These calculated values have been blurred a little, so none is exact

| Compound | Space group | System | Theory | Remark | Result |
|---|---|---|---|---|---|
| beta-Ga2O3 | C2/m | Be on Ga's site next to Be on Ga's site | approximate HSE06 | the host may rearrange around Be_Ga–Be_Ga(+1) | association energy ((Be_{Ga}-Be_{Ga})^{1+} formed from Be_{Ga}^{0} + Be_{Ga}^{1+}, positive = bound) 0.49 eV |
| α-Al2O3 | - | carbon replacing aluminum neighboring an aluminum vacancy (CAl–VAl) | approximate HSE06 | C_Al–v_Al(-3) may not be converged; v_Al can rearrange into a lower defect | association energy ((C_{Al}-V_{Al})^{3-} formed from C_{Al}^{0} + V_{Al}^{3-}, positive = bound) 0.76 eV |
| ordered Hf0.5Zr0.5O2 | Pc | gallium replacing hafnium neighboring titanium replacing hafnium (GaHf–TiHf), chemically ordered alloy | approximate HSE06 | - | (1-/0) level relative to the valence band maximum 1.25 eV |
| GaN | - | magnesium replacing gallium neighboring an interstitial fluorine atom (Mg_{Ga}–F_{i}) | approximate HSE06 | Mg_Ga–F_i can rearrange into a lower defect; F_i can rearrange into a lower defect | association energy ((Mg_{Ga}-F_{i})^{2-} formed from Mg_{Ga}^{1-} + F_{i}^{1-}, positive = bound) 0.11 eV |
| c-In2O3 | - | gallium replacing indium neighboring molybdenum replacing indium (GaIn–MoIn) | approximate HSE06 | - | association energy ((Ga_{In}-Mo_{In})^{3+} formed from Ga_{In}^{0} + Mo_{In}^{3+}, positive = bound) 0.25 eV |
| monoclinic ZrO2 | P21/c | Cl on O's site next to Nb on Zr's site | approximate HSE06 | - | (1+/2+) level relative to the valence band maximum 3.53 eV |
| HfSiO4 | I4_1/amd | lanthanum replacing hafnium neighboring nitrogen replacing oxygen (LaHf–NO) | approximate HSE06 | - | association energy (neutral defects, positive = bound) 1.46 eV |
| MgO | - | lithium replacing magnesium neighboring titanium replacing magnesium (LiMg–TiMg) | approximate HSE06 | - | association energy (neutral defects, positive = bound) 5.18 eV |
| 4H-SiC | - | oxygen replacing carbon neighboring phosphorus replacing silicon (OC–PSi) | approximate HSE06 | - | association energy ((O_{C}-P_{Si})^{1+} formed from O_{C}^{0} + P_{Si}^{1+}, positive = bound) 1.12 eV |
| CdTe | - | vacancy-mediated chlorine diffusion on the tellurium sublattice, 1+ charge state | approximate r2SCAN | The lowest form's or the saddle's largest moves, in the smaller cell and then in HSE06, add up to over 0.8 Å, so HSE06's value is less sure | energy barrier for three-dimensional migration 2.04 eV |
| HfO2 | Pca21 | N on O's site next to Sr on Hf's site | approximate HSE06 | - | association energy ((N_{O}-Sr_{Hf})^{3-} formed from N_{O}^{1-} + Sr_{Hf}^{2-}, positive = bound) -1.01 eV |
| C | Fd-3m | diffusion of interstitial tungsten, diamond-cubic, neutral charge state | approximate r2SCAN | - | energy barrier for three-dimensional migration 4.23 eV |
| TiO2 | P4_2/mnm | diffusion of interstitial vanadium, rutile, 5+ charge state | approximate r2SCAN | In r2SCAN a form with the displaced host atom further from the guest, or the host further rearranged, lies up to 0.3 eV below the lowest compact form | ΔEm ([0 0 1] direction) 0.1 eV |
| low quartz (SiO2) | - | hafnium replacing silicon neighboring a silicon vacancy (HfSi–VSi) | approximate HSE06 | the host may rearrange around Hf_Si–v_Si(-1); Hf_Si–v_Si can rearrange into a lower defect | (1-/0) level relative to the valence band maximum 2.26 eV |
| ZnO | - | diffusion of interstitial molybdenum, 3+ charge state, unpaired electrons: 3 | approximate r2SCAN | In r2SCAN a form with the displaced host atom further from the guest, or the host further rearranged, lies up to 0.2 eV below the lowest compact form | migration barrier within the (0 0 1) plane 0.65 eV |
| La2O3 | P-3m1 | diffusion of interstitial titanium, hexagonal, 2+ charge state, unpaired electrons: 2 | approximate r2SCAN | The lowest form's or the saddle's largest moves, in the smaller cell and then in HSE06, add up to over 0.8 Å, so HSE06's value is less sure | migration barrier within the (0 0 1) plane 1.67 eV |